Estimates for ideal, clean interfaces

{"formula": "P-62m CaAgAs(10-10) with a Fm-3m Rb2TeCl6(111) overlayer", "xc": "ML-estimated r2SCAN+rVV10", "work of separation [J/m²]": 0.97}
{"formula": "Fm-3m LaN(100) with a F-43m AlP(100) overlayer", "xc": "ML-estimated r2SCAN+rVV10", "work of separation [J/m²]": 2.12}
{"formula": "Im-3m Ta(100) with a Fm-3m Ir(110) overlayer", "xc": "ML-estimated r2SCAN+rVV10", "work of separation [J/m²]": 6.5}
{"formula": "Ce(111) on TaN(11−20) (ε-TaN structure)", "xc": "ML-estimated r2SCAN+rVV10", "remark": "this method has passed no lab check, and failed one on pairs that react", "work of separation [J/m²]": 3.2}
{"formula": "R-3m Ba2NF(0001) with a Pm-3n V3Sb(111) overlayer", "xc": "ML-estimated r2SCAN+rVV10", "remark": "this method failed a lab check: work of separation", "work of separation [J/m²]": 1.36}
{"formula": "R-3m Bi2Te3(0001) on I41/amd ThCl4(100)", "xc": "ML-estimated r2SCAN+rVV10", "work of separation [J/m²]": 0.16}
{"formula": "I4/m Nb5Te4(110) on Cmcm Ta3N5(001)", "xc": "ML-estimated r2SCAN+rVV10", "remark": "this method failed a lab check: work of separation", "work of separation [J/m²]": 1.02}
{"formula": "Pm-3m PaIr3(111) with a R-3m Sb(0001) overlayer", "xc": "ML-estimated r2SCAN+rVV10", "work of separation [J/m²]": 2.05}
{"formula": "P213 RuSi(100) with a P-6m2 NbN(10-10) overlayer", "xc": "ML-estimated r2SCAN+rVV10", "remark": "this method failed a lab check: work of separation", "work of separation [J/m²]": 2.8}
{"formula": "P-3m1 Ge2As2Te5(0001) with a P42/nmc ZrO2(100) overlayer", "xc": "ML-estimated r2SCAN+rVV10", "work of separation [J/m²]": 0.48}
{"formula": "F-43m GaAs(100) with a P-3m1 Ta2C(01-11) overlayer", "xc": "ML-estimated r2SCAN+rVV10", "remark": "this method failed a lab check: work of separation", "work of separation [J/m²]": 2.47}
{"formula": "Ir(111) on TaN-ended Ta2N(−12−11) (ε-Fe2N structure)", "xc": "ML-estimated r2SCAN+rVV10", "remark": "this method has passed no lab check, and failed one on pairs that react", "work of separation [J/m²]": 5.24}
{"formula": "P42/mnm V8N(100) with a Fm-3m Al(100) overlayer", "xc": "ML-estimated r2SCAN+rVV10", "work of separation [J/m²]": 4.03}
{"formula": "P63/mmc Ti(0001) on Cmcm V2B3(010)", "xc": "ML-estimated r2SCAN+rVV10", "work of separation [J/m²]": 5.25}
{"formula": "R-3m KDyS2(10-14) with a Pm-3m ScPt(110) overlayer", "xc": "ML-estimated r2SCAN+rVV10", "remark": "this method failed a lab check: work of separation", "work of separation [J/m²]": 1.03}
{"formula": "I41/a SrMoO4(001) with a Pm-3m Fe4N(100) overlayer", "xc": "ML-estimated r2SCAN+rVV10", "remark": "this method failed a lab check: work of separation", "work of separation [J/m²]": 1.5}
{"formula": "P-6m2 ZrTe(11-20) on Fm-3m NaF(100)", "xc": "ML-estimated r2SCAN+rVV10", "remark": "this method failed a lab check: work of separation", "work of separation [J/m²]": 0.37}
{"formula": "P63/mmc Cr2AlC(0001) on P-3m1 Li2CeP2(0001)", "xc": "ML-estimated r2SCAN+rVV10", "remark": "this method failed a lab check: work of separation", "work of separation [J/m²]": 2.34}
{"formula": "P63/mmc AuSn(10-11) with a Pmmn Cu3Al(100) overlayer", "xc": "ML-estimated r2SCAN+rVV10", "work of separation [J/m²]": 2.07}
{"formula": "corundum-structured Ga2O3(0001)–Ir(111) interface", "xc": "ML-estimated r2SCAN+rVV10", "remark": "this method failed a lab check: a work of adhesion's change between two substrates", "work of separation [J/m²]": 1.21}
{"formula": "La(001) on TaN-ended Ta2N(10−11) (ε-Fe2N structure)", "xc": "ML-estimated r2SCAN+rVV10", "remark": "this method has passed no lab check, and failed one on pairs that react", "work of separation [J/m²]": 2.51}
{"formula": "I41md TaAs(001) with a P63/mmc Ti(10-10) overlayer", "xc": "ML-estimated r2SCAN+rVV10", "work of separation [J/m²]": 4.88}
{"formula": "R-3m HgIn(01-12) with a Pm-3n V3Sn(100) overlayer", "xc": "ML-estimated r2SCAN+rVV10", "work of separation [J/m²]": 2.18}
{"formula": "B-terminated Ta2B(001)–Sc(0001) interface", "xc": "ML-estimated r2SCAN+rVV10", "remark": "this method has passed no lab check, and failed one on pairs that react", "work of separation [J/m²]": 3.9}